Estimated by a model fitted to DFT

formula  symmetry  system  theory  remark  result
wurtzite ZnO  P63mc  Ca_Zn-V_O pair  ML-HSE06  -  binding energy (Fermi level at the valence band's top) 0.09 eV
rock-salt MgO  -  mobile interstitial C in charge state -2  surrogate r2SCAN  -  migration barrier 2.14 eV
tetragonal GeO2  -  In_Ge-Nb_Ge pair  ML-HSE06  shallow levels aren't counted  (+1/0) level measured from the valence band maximum 0.04 eV
tetragonal rutile SnO2  -  complex of hafnium substituting for tin and a tin atom occupying an oxygen site  ML-HSE06  -  binding energy for E_F pinned at the conduction band's bottom 0.27 eV
wurtzite GaN  P63mc  Y_Ga substitutional defect and substitutional Y on the Ga site on neighbouring sites  ML-HSE06  -  binding energy of the 0 complex -0.11 eV
theta-Al2O3  C2/m  Mo-on-Al substitution paired with Y at a site normally held by Al at nearest-neighbour distance  ML-predicted HSE06  -  stabilization energy of the pair in Mo_Al(+2) + Y_Al(0) → Mo_Al–Y_Al(+2) 0.1 eV
zinc-blende GaAs  F-43m  Cu on Ga's site next to Ta on Ga's site  estimated HSE06  -  pair binding energy for a Fermi level at the conduction band's bottom 0.27 eV
monoclinic Ga2O3  -  Ca-on-Ga substitution as a nearest neighbour of one Y atom in place of a host Ga atom  ML-predicted HSE06  shallow levels aren't counted  (+1/0) level measured from the valence band maximum 0.55 eV